Machine-learning estimates, not calculations

- α-GaN, pair made of the C interstitial and the vanadium interstitial: ML-HSE06 hybrid DFT complex binding energy (C_i¹⁺ + vanadium_i²⁺ ⇌ (C_i–vanadium_i)³⁺, positive = bound) 0.64 eV
- 4H-SiC, pair made of the Na interstitial and the O interstitial (Na_i–O_i): estimated HSE06 hybrid DFT complex binding energy (Na_i¹⁺ + O_i²⁻ ⇌ (Na_i–O_i)¹⁻, positive = bound) 1.44 eV
- zircon-type HfSiO4, Re_i diffusion, +3 charge state: ML-predicted r2SCAN meta-GGA migration barrier 1.27 eV
- baddeleyite-type HfO2, pair made of a Fe atom occupying a Hf lattice site and a Zr atom occupying a Hf lattice site (Fe_Hf–Zr_Hf): surrogate HSE06 hybrid DFT (remark: shallow levels aren't counted) (1+/0) thermodynamic transition level above the valence band edge 0.73 eV